Estimates for ideal, clean interfaces

Within surrogate r2SCAN+rVV10, Cu3Ge(100) [Pmmn] deposited on CoGe2(110) [Cmce] is found to have a work of separation of 2.31 J/m².
I41md TaP(103) on P63/mcm Ti5Si3(10-10) was studied in surrogate r2SCAN+rVV10, where its work of separation equals 3.79 J/m².